This document contains no calculations or measurements, only machine-learned estimates of what each named method would give. Some random noise has been added.

At the surrogate r2SCAN+rVV10 level, the relaxed separation work for the Cu(001)/N-ended tungsten carbide-type TaN(10-12) junction incorporating 2.2 C atoms per square nanometre (remark: this method has passed no lab check, and failed one on pairs that react) is 2.3 J/m2.
For In(101) in contact with TaSi2(11-21) (C40 structure) across an interface containing an amount of H equivalent to 0.83 ML (remark: this method has passed no lab check, and failed one on pairs that react), we find the surrogate r2SCAN+rVV10 work of separation (relaxed, with the impurity staying on whichever surface gives the lower energy) to be about 1.03 J/m².
Method: surrogate r2SCAN; property: interfacial segregation energy; structure: Zn on a host lattice site at the junction of Nb3Sn and Si(001) (remark: an idealized interface); value: -2.6 eV.
Checked the surrogate r2SCAN segregation energy per dopant atom for substitutional Mg on the Si site at the plane of contact between Nb and Si(001) (remark: an idealized interface) and got about -2.5 eV.
In surrogate HSE06, the pair stabilization energy (energy saved by combining two neutral defects into a neutral complex) associated with a complex of the Sb_Si substitutional defect and the Cu_Si substitutional defect at nearest-neighbour separation in SiGe is 1.24 eV.
